Machine-learning estimates, not calculations

Pm-3m Fe4N(111) on F-43m BN(111)A
functional: surrogate r2SCAN+rVV10
remark: this method failed a lab check: work of separation
work of separation: 5 J m-2

Im-3m Cs(111) on F-43m CuI(111)B
functional: surrogate r2SCAN+rVV10
remark: this method failed a lab check: work of separation
work of separation: 0.85 J m-2

Ru(10-10) on cubic SrZrO3(100)
functional: surrogate r2SCAN+rVV10
remark: this method failed a lab check: work of separation
work of separation: 2.15 J m-2

Ni3Sn4(100) on MoSi2(001)
functional: surrogate r2SCAN+rVV10
work of separation: 3.1 J m-2

Ti6O(10-10) on SrCaSn(100)
functional: surrogate r2SCAN+rVV10
remark: this method failed a lab check: work of separation
work of separation: 1.8 J m-2

Pm-3m YbIn(100) on Fm-3m MgO(100)
functional: surrogate r2SCAN+rVV10
remark: this method failed a lab check: work of separation
work of separation: 0.65 J m-2

Pa(101) on TaO2(100)
functional: surrogate r2SCAN+rVV10
work of separation: 3.2 J m-2

I4/mcm Zr2Si(101) on P63/mmc Ru(0001)
functional: surrogate r2SCAN+rVV10
work of separation: 4.31 J m-2

Dy(0001) on 6H SiC(0001)B
functional: surrogate r2SCAN+rVV10
remark: this method failed a lab check: work of separation
work of separation: 4.67 J m-2

FeSn(0001) on Mg(0001)
functional: surrogate r2SCAN+rVV10
work of separation: 2.23 J m-2

CoGa(110) on ZrTe3(10-1)
functional: surrogate r2SCAN+rVV10
work of separation: 1.28 J m-2

Pnma Pt2Ge3(001) on Pnma IrSi(011)
functional: surrogate r2SCAN+rVV10
work of separation: 2.94 J m-2

NaLuS2(0001) on Bi2GeTe4(0001)
functional: surrogate r2SCAN+rVV10
work of separation: 0.37 J m-2

PtSi(100) on CaAgP(10-10)
functional: surrogate r2SCAN+rVV10
remark: this method failed a lab check: work of separation
work of separation: 2.37 J m-2

PdGa(100) on Zr3Si(100)
functional: surrogate r2SCAN+rVV10
work of separation: 3.1 J m-2

Fd-3m LaRh2(110) on Fd-3m LaNi2(100)
functional: surrogate r2SCAN+rVV10
work of separation: 2.97 J m-2

Mo3Ge(100) on V2GaC(0001)
functional: surrogate r2SCAN+rVV10
work of separation: 4.96 J m-2

Cr3C(010) on Sn(100)
functional: surrogate r2SCAN+rVV10
work of separation: 3.56 J m-2

Sr2Nb2O7(010) on AlInAs2(112) [zincblende (110)]
functional: surrogate r2SCAN+rVV10
work of separation: 1 J m-2

Ir4Si5(001) on RbHoSe2(11-20)
functional: surrogate r2SCAN+rVV10
remark: this method failed a lab check: work of separation
work of separation: 1.22 J m-2

SrSn(010) on Mo(111)
functional: surrogate r2SCAN+rVV10
work of separation: 1.75 J m-2

δ-NbN(100) on VTc(110)
functional: surrogate r2SCAN+rVV10
work of separation: 3.57 J m-2

Mg2Sn(111) on CaGa4O7(100)
functional: surrogate r2SCAN+rVV10
work of separation: 1.62 J m-2

Fm-3m Al(110) on Fm-3m VN(100)
functional: surrogate r2SCAN+rVV10
work of separation: 1.3 J m-2

Y3Ge5(001) on ThN(110)
functional: surrogate r2SCAN+rVV10
work of separation: 1.83 J m-2

ThOSe(001) on Bi2In4S9(100)
functional: surrogate r2SCAN+rVV10
work of separation: 0.38 J m-2

P63/mmc AuSn(10-11) on P42/ncm AuBr(001)
functional: surrogate r2SCAN+rVV10
remark: this method failed a lab check: work of separation
work of separation: 0.37 J m-2

Cu(110) on Cr3C2(001)
functional: surrogate r2SCAN+rVV10
work of separation: 3.6 J m-2

P4/mmm TiAl(001) on C2/m BiSe2(10-1)
functional: surrogate r2SCAN+rVV10
remark: this method failed a lab check: work of separation
work of separation: 3.79 J m-2

TiN(100) on HfB2(10-11)
functional: surrogate r2SCAN+rVV10
work of separation: 2 J m-2

TaGe2(10-10) on Pt(111)
functional: surrogate r2SCAN+rVV10
work of separation: 4.06 J m-2

film of Fe(110) on MgTiO3(10−14)
functional: surrogate r2SCAN+rVV10
remark: this method failed a lab check: a work of adhesion's change between two substrates
work of separation: 1.74 J m-2